Rough figures, taken from calculations and perturbed at random.

Entry for S on P's site next to S on P's site in zinc-blende InP (F-43m): approximate HSE06 hybrid DFT association energy (> 0 is attractive) for neutral defects = -0.75 eV.
At the approximate HSE06 hybrid DFT level, the metastable (0/+) donor level above the valence band for a hydrogen interstitial complexed with indium substituting for zinc in ZnSe (zinc selenide) is 0.46 eV.
This section concerns Mg on Si's site next to S on C's site in 4H-SiC (P63mc), whose association energy (> 0 is attractive) for (Mg_Si-S_C) (q = 0) formed from Mg_Si (q = -2) + S_C (q = +2) in approximate HSE06 hybrid DFT is 2.41 eV.
The approximate HSE06 + SOC functional places the valence band step from AlAs₀.₉₃₇₅Sb₀.₀₆₂₅ to Zn₀.₄₃₇₅Mg₀.₅₆₂₅S₀.₅₆₂₅Se₀.₄₃₇₅ for the Zn₀.₄₃₇₅Mg₀.₅₆₂₅S₀.₅₆₂₅Se₀.₄₃₇₅/AlAs₁₋ₓSbₓ (x = 0.0625) heterojunction on GaAs(110) at -1.62 eV.
We consider lanthanum substituting for zirconium in m-zirconia (remark: the host may rearrange around La_Zr(+1); the host may rearrange around La_Zr(+2)), for which the approximate HSE06 hybrid DFT (+/2+) double donor level below the conduction band is about 5.38 eV.
The metastable (-/0) acceptor level above the valence band for a copper interstitial complexed with nitrogen substituting for oxygen in α-quartz silica (P3₂21), according to approximate HSE06 hybrid DFT, is 7.68 eV.
The approximate r²SCAN with HSE06 band edges number for the p-type barrier height of MoN on α-Ga2O3(11-20) (remark: this method failed its lab check) is about 4.40 eV.
